Learned estimates of DFT results (not first-principles results):

At the ML-r²SCAN+rVV10 level, C10H8N4I4 [P-1] shows an effective mass of holes of 2.68 m_0.
According to ML-r²SCAN+rVV10, Rb2NaRhCl6 [P-3m1] has an effective mass of holes of 5.3 m_0.
According to ML-r2SCAN meta-GGA, Tl4Al6SiO13 [I-4c2] has an effective mass of holes of 3.7 m_0.
At the ML-r2SCAN meta-GGA level, Ba3In2(SeO3)6 [R-3c] shows an effective mass of holes of 15.9 m_0.
At the ML-r²SCAN+rVV10 level, C5H5BF4KNO [Pbcm] shows an effective mass of holes of 6.0 m_0.
According to ML-r²SCAN+U, Ho3SbO3 [C2/m] has an effective mass of holes of 0.32 m_0.
At the ML-r2SCAN meta-GGA level, Sr2Bi2O2S3 [C2/m] shows an effective mass of holes of 0.54 m_0.
At the ML-r2SCAN meta-GGA level, RbWO2F3 [Imma] shows an effective mass of holes of 4.2 m_0.
At the ML-r²SCAN+U+rVV10 level, FrSn2NpBr8 [P-1] shows an effective mass of holes of 10.4 m_0.
At the ML-r²SCAN+rVV10 level, ordered Cs0.5Rb0.5ZnAgCl4 [I-4] shows an effective mass of holes of 3.5 m_0.
According to ML-r²SCAN+rVV10, C16H24N2ZnO10S2 [P-1] has an effective mass of holes of 9.2 m_0.
At the ML-r2SCAN meta-GGA level, SrHgAs2O7 [P-1] shows an effective mass of holes of 3.07 m_0.